Machine-learning estimates, not calculations

Compound & Method & Remark & Work of separation [J/m²] \\
\hline
tetragonal CuGaS$_2$(110)/half-Heusler HoNiSb(110) interface & ML-estimated r²SCAN+rVV10 & - & 1.35 \\
tetragonal Ti$_5$Si$_4$(101)/monoclinic HgCdO$_2$(11$\bar{1}$) interface & ML-estimated r²SCAN+rVV10 & this method failed a lab check: work of separation & 3.76 \\
Fm-3m DyH2(110) on F-43m InP(110) & ML-estimated r²SCAN+rVV10 & this method failed a lab check: work of separation & 1.24 \\
α-Co$_2$Si(100)/pyrochlore Bi$_2$Ir$_2$O$_7$(100) interface & ML-estimated r²SCAN+rVV10 & - & 2.71 \\
cubic ZrRu(110)/B1 NaI(100) interface & ML-estimated r²SCAN+rVV10 & this method failed a lab check: work of separation & 0.76 \\
rhombohedral RbSmSe$_2$(10$\bar{1}$4)/cubic K$_2$Pt(110) interface & ML-estimated r²SCAN+rVV10 & - & 0.54 \\
P6/mmm LaCu2(0001) on Cmcm YSi(010) & ML-estimated r²SCAN+rVV10 & - & 2.53 \\
I4/mmm WSi2(101) on I4/mmm SrGa4(101) & ML-estimated r²SCAN+rVV10 & - & 2.25 \\
hexagonal NaO(10$\bar{1}$0)/tetragonal CsN$_3$(112) interface & ML-estimated r²SCAN+rVV10 & - & 0.91 \\
hexagonal Ru(0001)/tetragonal InPS$_4$(100) interface & ML-estimated r²SCAN+rVV10 & this method failed a lab check: work of separation & 1.94 \\
tetragonal Pt$_2$Si(101)/cubic Laves phase YPt$_2$(111) interface & ML-estimated r²SCAN+rVV10 & - & 3.3 \\
rhombohedral Bi$_2$Te$_2$S(0001)/hexagonal CaAgAs(10$\bar{1}$0) interface & ML-estimated r²SCAN+rVV10 & - & 0.73 \\
Rh(111)/Li$_3$PO$_4$(010) & ML-estimated r²SCAN+rVV10 & this method failed a lab check: a work of adhesion's change between two substrates & 0.8 \\
Pm-3m SrHg(100) on P63/mmc Zr(0001) & ML-estimated r²SCAN+rVV10 & - & 2.4 \\
trigonal Ta$_2$C(0001)/cubic TaIr$_3$(100) interface & ML-estimated r²SCAN+rVV10 & - & 6.96 \\
Fd-3m LaRh2(110) on Fm-3m LuS(100) & ML-estimated r²SCAN+rVV10 & - & 2.69 \\